We study BaGd<sub>2</sub>MnO<sub>6</sub>, whose ML-estimated highest phonon frequency is 658 cm⁻¹.

Near room temperature, the ML-estimated highest zone-centre phonon frequency of K3CeH2S4 is 1647 cm⁻¹.

Worth remembering: ZrAgF<sub>5</sub> has an ML-estimated highest zone-center phonon frequency of 605 cm⁻¹.

The ML-estimated maximum zone-centre phonon frequency of NaGe2PtO is 554 cm⁻¹.

pretty sure the ML-estimated highest phonon frequency of P<sub>2</sub>Pt<sub>3</sub>S<sub>8</sub> is 635 cm⁻¹